All values below are estimates from a machine-learned model of what the named method would give, not calculations or measurements. Some random noise has been added.

Within surrogate HSE06, the binding energy (positive if they attract) (between neutral defects) for Nb<sub>i</sub>–V<sub>O</sub> in anatase (titania) comes to 0.5 eV.
We report the surrogate HSE06 binding energy of the complex for neutral pair from neutral constituents (isolated defects minus complex) for Co on Ge's site next to La on Ge's site in rutile GeO2 (P42/mnm) as 0.6 eV.
Q: What is the surrogate HSE06 association energy (isolated defects minus complex) for neutral defects for S(O)–Te(O) in wurtzite zinc monoxide (P6_3mc)? A: -0.3 eV.
When Co on W's site next to interstitial vanadium in 2H-WS2 (P63/mmc) is treated with surrogate HSE06, the E_bind for neutral pair from neutral constituents (> 0 is attractive) is 2.5 eV.
The surrogate HSE06 result for the pair binding energy (energy cost of separating the pair) for neutral defects of a defect pair of the molybdenum interstitial and sulfur-site selenium in zinc-blende ZnS is about 0.89 eV.
Surrogate HSE06 puts the binding energy (positive if they attract) (between neutral defects) for P on Si's site next to interstitial Fe in α-quartz SiO2 (P3221) at 0.7 eV.
The surrogate HSE06 functional places the binding energy Eb (positive = bound) for neutral defects for a sodium–cadmium defect pair (Naᵢ–Cd_Al) in B3 aluminum arsenide at about 2.3 eV.
With surrogate HSE06, the association energy (neutral pair from neutral constituents, energy released on pairing) for H on O's site next to N on O's site in Cu2O (Pn-3m) is 0.4 eV.
In surrogate HSE06, the E_bind (neutral defects, positive if bound) associated with a copper interstitial paired with a ruthenium atom occupying a titanium lattice site in rutile TiO₂ (P4₂/mnm) is 2.7 eV.
The table lists the surrogate HSE06 E$_{bind}$ for neutral defects (> 0 is attractive) for the Zn-Mo pair (Zn$_\text{i}$–Mo$_\text{i}$) in tungstenite (tungsten disulfide) (P6$_3$/mmc, #194) as 2.3 eV.
If you need the E_bind (positive means attraction) for neutral pair from neutral constituents for Pd_i–Mn_i in β-Si3N4 (P6_3/m, No. 176), surrogate HSE06 gives 1.97 eV.
Method: surrogate HSE06; property: binding energy of the complex for neutral pair from neutral constituents (positive means attraction); structure: a vacancy of O next to Nb on Cu's site in Cu2O (Pn-3m); value: about 0.8 eV.
